## Ag4CdZn3 (space group P3m1)
ML-DFT (PBEsol) results
predicted band gap: 0.00 eV

## Ru3Pd/a-HfO2 interface, with 4.5 O/nm² at the interface
ML-DFT (r2SCAN) results
remark: a learned potential made the glass
unrelaxed W_sep: 2.16 J m⁻²

## Pt2Pd5Nb (space group #55)
ML-DFT (r2SCAN) results
predicted band gap: 0.00 eV

## zinc indium magnesium oxide glass (In/(Zn+In+Mg) = 0.38, Mg/(Zn+In+Mg) = 0.12)
ML-r²SCAN+rVV10 results
remark: a learned potential made the glass
modulus of elasticity: 102 GPa